Estimates for ideal, clean interfaces

Calculations on an Ir (001)/orthorhombic perovskite-structured SrSnO3 (001) stack with ML-estimated r2SCAN+rVV10 (remark: this method failed a lab check: a work of adhesion's change between two substrates) yield a work of separation of 2.55 J/m².
Calculations on a NbTe2 (10-1) (C2/m)/Ti5Al2C3 (0001) (R-3m) junction with ML-estimated r2SCAN+rVV10 yield a work of separation of 2.21 J/m².
Calculations on a Ti2GaN (0001) (P6_3/mmc)/AlN (0001)A (P6_3mc) junction with ML-estimated r2SCAN+rVV10 (remark: this method failed a lab check: work of separation) yield a work of separation of 4.46 J/m².
Calculations on a Fe3C (010) (Pnma)/HoHg (110) (Pm-3m) junction with ML-estimated r2SCAN+rVV10 yield a work of separation of 2.9 J/m².
Calculations on a Rh2P (110) (Fm-3m)/PtTe (0001) (R-3m) junction with ML-estimated r2SCAN+rVV10 yield a work of separation of 1.47 J/m².
Calculations on a PbI2 (0001) (P6_3mc) [4H polytype]/NaCl (100) (Fm-3m) junction with ML-estimated r2SCAN+rVV10 yield a work of separation of 0.17 J/m².
Calculations on a Ni (001)/calcite-structured CaCO3 (10−14) stack with ML-estimated r2SCAN+rVV10 (remark: this method failed a lab check: a work of adhesion's change between two substrates) yield a work of separation of 0.93 J/m².
With ML-estimated r2SCAN+rVV10, we obtain for an YSi2 (103) (I4_1/amd)/PrHg (110) (Pm-3m) junction a work of separation of 1.72 J/m².
Calculations on a Pb (001)/FeSi-structured RhSi (001) stack with ML-estimated r2SCAN+rVV10 (remark: this method has passed no lab check, and failed one on pairs that react) yield a work of separation of 1.44 J/m².
With ML-estimated r2SCAN+rVV10, we obtain for a Pt (001)/C-terminated tungsten carbide-structured WC (0001) stack (remark: this method has passed no lab check, and failed one on pairs that react) a work of separation of 4.93 J/m².
With ML-estimated r2SCAN+rVV10, we obtain for P-3m1 CaMg2Sb2(0001) on Fm-3m Li2Te(111) a work of separation of 0.96 J/m².
With ML-estimated r2SCAN+rVV10, we obtain for a Hf3Ge2 (110) (P4/mbm)/KAgO (101) (I4/mmm) junction (remark: this method failed a lab check: work of separation) a work of separation of 1.82 J/m².
With ML-estimated r2SCAN+rVV10, we obtain for Im-3m Fe(110) on P42/mnm IrO2(110) a work of separation of 3.39 J/m².
Calculations on Fm-3m LaS(100) on Pm-3m NbIr3(110) with ML-estimated r2SCAN+rVV10 yield a work of separation of 2.84 J/m².
Calculations on a TaN (10-10) (P-6m2)/MoO2 (100) (P4_2/mnm) junction with ML-estimated r2SCAN+rVV10 yield a work of separation of 0.94 J/m².
With ML-estimated r2SCAN+rVV10, we obtain for an AuZn (100) (Pm-3m)/V2AlC (10-10) (P6_3/mmc) junction a work of separation of 2.2 J/m².
Calculations on Pm-3n Nb3Au(110) on F-43m InSb(110) with ML-estimated r2SCAN+rVV10 (remark: this method failed a lab check: work of separation) yield a work of separation of 2.49 J/m².
Calculations on Al(111) on MgWO4(−111) (wolframite structure) with ML-estimated r2SCAN+rVV10 (remark: this method failed a lab check: a work of adhesion's change between two substrates) yield a work of separation of 0.9 J/m².
With ML-estimated r2SCAN+rVV10, we obtain for a MoP (0001) (P-6m2)/SiSe2 (110) (Ibam) junction (remark: this method failed a lab check: work of separation) a work of separation of 1.97 J/m².
Calculations on a CoAl (110)/spinel-structured MgGa2O4 (001) stack with ML-estimated r2SCAN+rVV10 (remark: this method failed a lab check: a work of adhesion's change between two substrates) yield a work of separation of 0.94 J/m².
Calculations on a Hf3AlN (010) (Cmcm)/Y3Ge5 (010) (Fdd2) junction with ML-estimated r2SCAN+rVV10 yield a work of separation of 2.92 J/m².
Calculations on a NbN (100) (Fm-3m)/Sr2Si (001) (Pnma) junction with ML-estimated r2SCAN+rVV10 (remark: this method failed a lab check: work of separation) yield a work of separation of 0.99 J/m².
Calculations on Fm-3m ZrO2(110) on P-1 In4Sn3O12(001) with ML-estimated r2SCAN+rVV10 yield a work of separation of 1.78 J/m².
With ML-estimated r2SCAN+rVV10, we obtain for P63/mcm Hf5Si3(10-10) on Pm-3m TiIr3(100) a work of separation of 6.15 J/m².
Calculations on a TaC (100) (Fm-3m)/Ni2Si (100) (Pnma) junction with ML-estimated r2SCAN+rVV10 yield a work of separation of 3.57 J/m².
With ML-estimated r2SCAN+rVV10, we obtain for a Co (100) (Fm-3m)/GaN (110) (F-43m) junction (remark: this method failed a lab check: work of separation) a work of separation of 2.38 J/m².
With ML-estimated r2SCAN+rVV10, we obtain for a Mg (0001)/SiC (11−20) (4H type) stack (remark: this method failed its lab check) a work of separation of 2.21 J/m².
Calculations on an Au (111) (Fm-3m)/HgIn (01-12) (R-3m) junction with ML-estimated r2SCAN+rVV10 yield a work of separation of 1.64 J/m².
Calculations on a CuSe2 (010) (Pnnm)/CaGa2As2 (10-14) (R-3m) junction with ML-estimated r2SCAN+rVV10 (remark: this method failed a lab check: work of separation) yield a work of separation of 0.72 J/m².
Calculations on a Pd (100) (Fm-3m)/V3B2 (110) (P4/mbm) junction with ML-estimated r2SCAN+rVV10 yield a work of separation of 5.23 J/m².
With ML-estimated r2SCAN+rVV10, we obtain for an Ag2SiO3 (001) (P2_12_12_1)/Na2Se (110) (Fm-3m) junction a work of separation of 1.45 J/m².
With ML-estimated r2SCAN+rVV10, we obtain for a ScAl3C3 (0001) (P6_3/mmc)/ZnGa2O4 (111) (Fd-3m) junction a work of separation of 4.24 J/m².